an ML model of the study of adsorption in HSE06 (starting from r2SCAN's structures) predicts that the (100) face of tetragonal Mn2GeMoIr10Au [No. 107] has an O adsorption energy (HSE06) of 0.0 eV.
ML-r2SCAN+rVV10 with HSE06 band edges predicts that F on Te's site in BaTe [Fm-3m] (remark: further charges may be stable) has a trap level E_t − E_v (0/1+) of 2.2 eV.
ML-r2SCAN+rVV10 on a learned potential's paths gives S vacancy migration in rhombohedral Bi2Te2S [No. 166] (ion charge: -2, path: the easiest) a migration barrier of 1.5 eV.
ML-r2SCAN meta-GGA predicts that Ba2SrCaPu2Hf2O12 [P-1] has a bulk modulus B_0 of 146 GPa.
ML-HSE06 hybrid DFT gives monoclinic Tl2CuAs4Se6S2 [No. 8] a predicted band gap E_g of 1.1 eV.
ML-r2SCAN+U predicts that hexagonal CoAgO2 [No. 194] (remark: without LO-TO splitting) has a maximum zone-center phonon frequency (no LO-TO splitting) of 693 cm^-1.
ML-r2SCAN meta-GGA gives a-Hf-C (12 at.% C, balance Hf, mass density 2.487 g cm⁻³) (remark: a learned potential made the glass) a DC dielectric constant of 17.
ML-r2SCAN meta-GGA predicts that La3BeTiS7 [P63] has a clamped-ion permittivity ε_∞ computed with the r2SCAN functional of 7.2.